| Crystal | Symmetry | Functional | Electronic permittivity |
|---|---|---|---|
| Ca₁₅TcO₃₂ | I4/mmm | ML-r2SCAN and HSE06 | 3.39 |